Machine-learning estimates, not calculations

Cr3C2(100) on top of NdOBr(001) | ML-estimated r2SCAN+rVV10 (remark: this method failed a lab check: work of separation) | work of separation: 0.69 J/m²
Ti3InN(100) on top of Ca(100) | ML-estimated r2SCAN+rVV10 | work of separation: 1.45 J/m²
PdHg(110) on top of Rh2P(111) | ML-estimated r2SCAN+rVV10 | work of separation: 2.22 J/m²
K(110) on top of Ni3Se2(10-11) | ML-estimated r2SCAN+rVV10 | work of separation: 1.06 J/m²
R-3m Bi(01-12) on P42/m PdS(001) | ML-estimated r2SCAN+rVV10 (remark: this method failed a lab check: work of separation) | work of separation: 1.13 J/m²
NiCl2(0001) on top of CrI3(0001) | ML-estimated r2SCAN+rVV10 | work of separation: 0.3 J/m²
Al(111) on ZrSiO4(101) (zircon structure) | ML-estimated r2SCAN+rVV10 (remark: this method failed a lab check: a work of adhesion's change between two substrates) | work of separation: 1.15 J/m²
CoSi(111) on top of LaZn5(0001) | ML-estimated r2SCAN+rVV10 | work of separation: 3.43 J/m²
Cu(001) on a TiC(001) (rock salt structure) substrate | ML-estimated r2SCAN+rVV10 (remark: this method has passed no lab check, and failed one on pairs that react) | work of separation: 2.43 J/m²
Pt2Si(112) on top of SrTl(111) | ML-estimated r2SCAN+rVV10 | work of separation: 2.24 J/m²
Sm(0001) on top of HfW2(111) | ML-estimated r2SCAN+rVV10 | work of separation: 3.75 J/m²
MgB2(10-10) on top of MgO2H2(0001) | ML-estimated r2SCAN+rVV10 (remark: this method failed a lab check: work of separation) | work of separation: 0.56 J/m²